| compound | symmetry | system | theory | remark | result |
|---|---|---|---|---|---|
| amorphous W-doped Lu2O3 (11 cation % W) | - | - | ML-r2SCAN with HSE06's shift | a learned potential made the glass; this method failed a lab check | estimated Tauc gap 4.30 eV |
| Zn4Se3O | R3m | neutral Zn vacancy (V_{Zn}), Zn-rich | ML-r2SCAN meta-GGA | - | formation energy E_f 2.94 eV |
| AuGeSe | Pca2_1 | (100)-oriented surface | ML-DFT (PBEsol) | - | WF 4.94 eV |
| Sr3MnO4 | R-3m | (0001) surface, from the bulk band edges | ML-HSE06 hybrid DFT | - | ionization potential 4.42 eV |
| Mn3Co20B6 | Fm-3m | - | ML-r2SCAN, quasi-harmonic to first order | - | r²SCAN orientation-averaged coefficient of linear thermal expansion at 300 K 12.3 10⁻⁶/K |
| CaInGa2AgAu2 | P-62m | - | ML-DFT (PBEsol) | - | resistivity ρ at 300 K 16.6 μΩ·cm |
| Ti3NbSi3 | Pm-3m | Ti vacancy diffusion, path: the easiest | ML-r2SCAN on a learned potential's paths | - | migration energy 1.20 eV |
| hafnium titanate | I-4m2 | (100)-oriented surface, from the bulk band edges | ML-HSE06 hybrid DFT | - | ionization potential 7.76 eV |